The numbers that follow are not calculations or measurements: all are machine-learned estimates of what the specified method would give. Some random noise has been added.

The relaxed work of separation (impurity left on the energetically preferred surface) that ML-r2SCAN+rVV10 assigns to an overlayer of TiN(001) on CuAl2-type Ni2B(101) with 6.3e14 atoms/cm² of Cl at the buried interface (remark: this method has passed no lab check, and failed one on pairs that react) is about 1.15 J/m².
System: silicon containing Ru at an interstitial site attached to a single Te4V defect (remark: all defects neutral); functional: ML-HSE06; incremental interstitial binding energy: 0.28 eV.
In the case of a single Sc interstitial at the interface of RhGe on Si(001) (remark: an idealized interface), the segregation energy (best interface site versus semiconductor bulk, negative values favour pile-up) from ML-r2SCAN is -3.0 eV.
For reference, the ML-HSE06 binding energy (neutral pair relative to its separate neutral parts, positive if bound) for substitutional vanadium as a nearest neighbour of Nb at an interstitial site in Ge (Fd-3m) is about 2.0 eV.
For the Al-on-Ge substitution paired with one C atom in place of a host Ge atom at nearest-neighbour distance in germanium, the complex binding energy (sum of the two neutral formation energies minus that of the neutral pair) expected from ML-HSE06 is about 0.6 eV.
The pair stabilization energy (energy saved by combining two neutral defects into a neutral complex) for substitutional Sb on the O site with a single Ru interstitial as its nearest neighbour in TiO2 (I41/amd), according to ML-HSE06, is 1.5 eV.
Density functional theory with ML-r2SCAN puts the segregation energy (energy change on moving the dopant from inside the semiconductor to its most stable interface site) for Mg substituting for Ge at the interface of Al on Ge(001) (remark: an idealized interface) at -1.3 eV.
Turning to the nearest-neighbour configuration of interstitial Zr and an interstitial Cr atom in Si3N4 (P63/m) (remark: all defects neutral), the ML-HSE06 defect-pair binding energy amounts to 2.1 eV.
For the pairwise binding energy of the Zr_C substitutional defect directly beside Cr at an interstitial site in diamond (remark: all defects neutral), ML-HSE06 yields about 2.8 eV.
Evaluating the segregation energy (best interface site versus semiconductor bulk, negative values favour pile-up) for a substitutional Sn atom placed at the PdSi-on-Ge(111) interface (remark: an idealized interface) with ML-r2SCAN gives about -0.2 eV.
Q: What is the ML-r2SCAN+rVV10 work of separation for an overlayer of Sb(0001) on C40-type TaSi2(10-11) with 3.4 S atoms per square nanometre at the buried interface (remark: this method has passed no lab check, and failed one on pairs that react)? A: 0.4 J/m2.
For reference, the ML-r2SCAN segregation energy for Ga substituting for Si at the buried interface of FeB4 (relaxed from COD 1512396)-covered SiGe(001) (remark: an idealized interface) is -0.8 eV.
For Al(111) in contact with antifluorite-type Li2O(111) across an interface containing 7.9e14 atoms/cm² of C (remark: not checked against measurements), ML-r2SCAN gives the relaxed separation energy per unit area as 0.6 J/m2.
ML-r2SCAN puts the relaxed separation energy per unit area for Ag(111) in contact with rutile-type SnO2(100) across an interface containing 11.9 atoms/nm² of H (remark: not checked against measurements) at about 0.0 J/m².
When Te on the Si sublattice at the interface that Si3Ge(001) forms with amorphous Al2O3 (remark: an idealized interface; a learned potential made the glass) is treated with ML-r2SCAN, the dopant segregation energy is -1.7 eV.
